Approximate values: calculated results with some random noise added.

As for a pair made of a lanthanum vacancy and silicon on the aluminum site in rhombohedral AlLaO₃ (R3̄c), the transition level above valence band (-1/-2) with approximate HSE comes out at 0.51 eV.
System: monoclinic gallium oxide (100) covered by hexagonal boron nitride (0001); functional: approximate r2SCAN+rVV10 with HSE06 band edges; valence offset (film less substrate): 1.49 eV.
The approximate r²SCAN data give the energy relative to the main interface site (in place of Ga, in the interior of GaAs) for Sn in place of Al or Ga at the interface of Al0.5Ga0.5As on GaAs(001) (1.56×10¹⁴ per cm²) as 0.06 eV.
Density functional theory with approximate PBE0 puts the transition level above valence band (+1/0) for a pair made of nitrogen on the oxygen site and fluorine on the oxygen site in hexagonal La₂O₃ (P3̄m1) (remark: F_O–N_O(+1) is lower with its parts further apart) at about 2.5 eV.
The approximate r²SCAN functional places the metastable transition level above valence band (-5/-6) for a pair made of a hydrogen interstitial defect and titanium on the hafnium site in HfO₂ (Pca2₁) (remark: some electrons of Ti_Hf–H_i(-6) may be the host's own; Ti_Hf–H_i(-6) may not be converged) at 5.3 eV.
Property: transition level above valence band (+2/+1); system: a pair made of a fluorine interstitial defect and fluorine on the carbon site in 4H-SiC; approximate HSE value: 2.13 eV.
For a K₀.₅Na₀.₅Ta₀.₅Nb₀.₅O₃/KTa₀.₅Sb₀.₅O₃ heterostructure grown on KTa₀.₅Sb₀.₅O₃(001), approximate dielectric-dependent hybrid + SOC gives the hole barrier from the first layer into the second as about 0.6 eV.
[approximate HSE] The migration barrier (within the (0 0 1) plane) for Gaᵢ migration in AlN (singly positive) is about 0.21 eV.
The approximate r²SCAN functional places the energy relative to the main interface site (in place of Si, in the seventh atomic layer of Si) for Sn in place of Si at the interface of GaP on Si(001) (1.69×10¹⁴ per cm²) at about 0.16 eV.
In the approximate HSE description of Ag on Zn's site next to a vacancy of S in zinc-blende ZnS (F-43m), the transition level above valence band (+1/-1) is about 1.0 eV.
With approximate HSE, the metastable transition level below conduction band (-1/-2) for Zn on Al's site next to interstitial H in wurtzite AlN (P63mc) is about 3.0 eV.
At the approximate r²SCAN level, the top of the highest hop in which the guest moves for vacancy-mediated arsenic diffusion on the silicon sublattice in Si (net charge 0, unpaired electrons: 1) is about 1.6 eV.
For a system consisting of Sn vacancy in rutile SnO2 (P42/mnm) (remark: v_Sn can rearrange into a lower defect), the approximate r²SCAN metastable transition level above valence band (-2/-3) is about 1.7 eV.
At the approximate r2SCAN+rVV10 with HSE06 band edges level, the conduction offset (film less substrate) for orthorhombic platinum tetrafluoride (110) covered by monoclinic ScAl₃N₄(010) [wurtzite (11-20)] is 1.6 eV.
Approximate HSE segregation energy (from the interior of Ge) for the Ge/Si(111) heterostructure with an interfacial Ge or Si atom replaced by Pb (sheet concentration of 1.95×10¹⁴ atoms/cm²): about -0.13 eV.
[approximate r²SCAN] The segregation energy (from the interior of Si0.5Ge0.5) for Cl as an interstitial at the interface of Si0.5Ge0.5 on Ge(001) (0.78×10¹⁴ per cm²) (remark: the alloy is an ordered stand-in) is 0.1 eV.
With approximate r²SCAN, the free energy of segregation to grain boundaries for magnesium in molybdenum at 450 K is -0.4 eV.
